Machine-learning estimates, not calculations

surrogate r2SCAN+rVV10 predicts that I41/amd CaCrO4(100) on Fm-3m HfO2(111) has a work of separation W_sep of 0.92 J/m^2.
surrogate r2SCAN+rVV10 predicts that a Li3As(0001)/Ga4GeO8(20-1) junction has a work of separation W_sep of 0.8 J/m^2.
surrogate r2SCAN+rVV10 gives an AuZn(110)/GaSb(110) junction (remark: this method failed a lab check: work of separation) a work of separation W_sep of 1.06 J/m^2.
surrogate r2SCAN+rVV10 gives a Ti2O(01-11)/TmAu(100) junction a work of separation W_sep of 2.79 J/m^2.
surrogate r2SCAN+rVV10 gives a Ta2C(10-10)/Ca2Si(001) junction (remark: this method failed a lab check: work of separation) a work of separation W_sep of 2.85 J/m^2.
surrogate r2SCAN+rVV10 gives an Ir(100)/CuAu(110) junction a work of separation W_sep of 4.26 J/m^2.
surrogate r2SCAN+rVV10 gives an Ag3Sn(001)/BaAg2(011) junction a work of separation W_sep of 1.29 J/m^2.
surrogate r2SCAN+rVV10 gives I4/m Hf5Te4(110) on Ibam SiS2(010) (remark: this method failed a lab check: work of separation) a work of separation W_sep of 0.37 J/m^2.
surrogate r2SCAN+rVV10 predicts that a SiTe2(01-11)/Ti3AlC(100) junction has a work of separation W_sep of 2.1 J/m^2.
surrogate r2SCAN+rVV10 gives a trigonal SiO2(10-11)/CsAu(110) junction a work of separation W_sep of 0.76 J/m^2.
surrogate r2SCAN+rVV10 gives a Rh2P(100)/Mn2Au(001) junction a work of separation W_sep of 4.08 J/m^2.
surrogate r2SCAN+rVV10 gives a Ti(0001)/Mo2B(101) junction a work of separation W_sep of 5.23 J/m^2.
surrogate r2SCAN+rVV10 gives a PaAs(100)/SrNbO3(010) junction a work of separation W_sep of 2.34 J/m^2.
surrogate r2SCAN+rVV10 gives Ce(111) deposited on N-terminated Ti3AlN(001) (remark: this method has passed no lab check, and failed one on pairs that react) a work of separation W_sep of 2.48 J/m^2.
surrogate r2SCAN+rVV10 predicts that a Hf2Si(101)/Ba2NF(10-14) junction (remark: this method failed a lab check: work of separation) has a work of separation W_sep of 1.58 J/m^2.
surrogate r2SCAN+rVV10 predicts that a TmAu(110)/TiSi(001) junction has a work of separation W_sep of 2.43 J/m^2.
surrogate r2SCAN+rVV10 predicts that a HfRu(100)/Pd(111) junction has a work of separation W_sep of 5.54 J/m^2.
surrogate r2SCAN+rVV10 predicts that Pm-3m ScPt3(111) on Pnma SrZnO2(001) (remark: this method failed a lab check: work of separation) has a work of separation W_sep of 1.96 J/m^2.
surrogate r2SCAN+rVV10 predicts that a ThSe(100)/TaTe4(100) junction has a work of separation W_sep of 1.05 J/m^2.
surrogate r2SCAN+rVV10 predicts that a TiB2(0001)/4H SiC(0001)A junction (remark: this method failed a lab check: work of separation) has a work of separation W_sep of 5.65 J/m^2.
surrogate r2SCAN+rVV10 predicts that a Pd3Sn(100)/PtCoO2(0001) junction has a work of separation W_sep of 4.63 J/m^2.
surrogate r2SCAN+rVV10 gives C2/c Ta6S(100) on Im-3m Mo(110) a work of separation W_sep of 4.53 J/m^2.
surrogate r2SCAN+rVV10 predicts that an Ag(110)/V3B4(112) junction has a work of separation W_sep of 2.29 J/m^2.
surrogate r2SCAN+rVV10 gives Ba(110) deposited on GaN(11−20) (remark: this method failed its lab check) a work of separation W_sep of 1.48 J/m^2.